Properties predicted by machine learning (not calculations)

compound; symmetry; case; method; remark; result
monoclinic K5Y2Si4O13F; P21/m, no. 11; hydrogen at an interstitial site (H_i), under the most favorable growth conditions for the defect; ML-r²SCAN with HSE06 band edges; further charges may be stable; energy of defect formation with the Fermi level at the gap centre 1.32 eV
tetragonal Ca3BN3; P4/mmm, no. 123; francium at an interstitial site (Fr_i), under the most favorable growth conditions for the defect; ML-r²SCAN with HSE06 band edges; further charges may be stable; energy of defect formation with the Fermi level at the gap centre 4.81 eV
trigonal MgHgTe2; P3m1, no. 156; antisite magnesium on the mercury sublattice (Mg_Hg), under the most favorable growth conditions for the defect; ML-r²SCAN+rVV10 with HSE06 band edges; further charges may be stable; energy of defect formation with the Fermi level at the gap centre -0.04 eV
cubic AgCu3I4; P-43m, no. 215; cobalt at an interstitial site (Co_i); an ML model of the study of a defect (r²SCAN, against HSE06's band edges); further charges may be stable; energy of formation of the defect with the Fermi energy at the gap centre, in the growth limit that favours it 2.34 eV
C22H32S4; P-1; Sb on S's site, in the growth that favours it most; ML-r²SCAN with HSE06 band edges; further charges may be stable; energy of defect formation with the Fermi level at the gap centre 1.85 eV
cubic Mn3BeTe4; P-43m, no. 215; antisite beryllium on the manganese sublattice (Be_Mn), under the most favorable growth conditions for the defect; ML-r²SCAN+rVV10 with HSE06 band edges; further charges may be stable; energy of defect formation with the Fermi level at the gap centre 0.10 eV
monoclinic Zn2Si2As3Sb; C2, no. 5; hydrogen at an interstitial site (H_i), under the most favorable growth conditions for the defect; ML-r²SCAN with HSE06 band edges; further charges may be stable; energy of defect formation with the Fermi level at the gap centre 1.66 eV
triclinic K3AlAs2; P-1, no. 2; titanium-on-aluminum substitution (Ti_Al), under the most favorable growth conditions for the defect; ML-r²SCAN+rVV10 with HSE06 band edges; further charges may be stable; energy of defect formation with the Fermi level at the gap centre 0.00 eV
SrAgP; P63/mmc; C on P's site, in the growth that favours it most; ML-r²SCAN with HSE06 band edges; further charges may be stable; energy of defect formation with the Fermi level at the gap centre 2.81 eV
orthorhombic Mg2ZnSeS2; Cmc21, no. 36; phosphorus-on-sulfur substitution (P_S), under the most favorable growth conditions for the defect; ML-r²SCAN with HSE06 band edges; further charges may be stable; energy of defect formation with the Fermi level at the gap centre 1.14 eV
half-Heusler ZrRhSb; -; hydrogen at an interstitial site (H_i), under the most favorable growth conditions for the defect; ML-r²SCAN with HSE06 band edges; further charges may be stable; energy of defect formation with the Fermi level at the gap centre 1.66 eV
orthorhombic K2SmF5; Pnma, no. 62; potassium vacancy (V_K), under the most favorable growth conditions for the defect; ML-r²SCAN with HSE06 band edges; further charges may be stable; energy of defect formation with the Fermi level at the gap centre -1.40 eV
tetragonal Ba2ZrO4; I4/mmm, no. 139; titanium-on-zirconium substitution (Ti_Zr); an ML model of the study of a defect (r²SCAN, against HSE06's band edges, with one trapped carrier's self-interaction removed); further charges may be stable; energy of formation of the defect with the Fermi energy at the gap centre, in the growth limit that favours it 0.18 eV
tetragonal CuAlS2; I-42d, no. 122; nitrogen-on-sulfur substitution (N_S), under the most favorable growth conditions for the defect; ML-r²SCAN with HSE06 band edges; further charges may be stable; energy of defect formation with the Fermi level at the gap centre 1.25 eV
tetragonal MgCd4S5; I-4, no. 82; nitrogen-on-sulfur substitution (N_S), under the most favorable growth conditions for the defect; ML-r²SCAN+rVV10 with HSE06 band edges; further charges may be stable; energy of defect formation with the Fermi level at the gap centre 2.80 eV
tetragonal Mg2RhTaS6; I4/m, no. 87; antisite tantalum on the rhodium sublattice (Ta_Rh), under the most favorable growth conditions for the defect; ML-r²SCAN with HSE06 band edges; further charges may be stable; energy of defect formation with the Fermi level at the gap centre 0.14 eV